Estimates for ideal, clean interfaces

[ML-estimated r2SCAN+rVV10] pyrite-type PdAs2(110)/pyrite-type PtAs2(110) junction (remark: this method failed a lab check: work of separation): ideal work of separation (W_sep) = 3.1 J m⁻²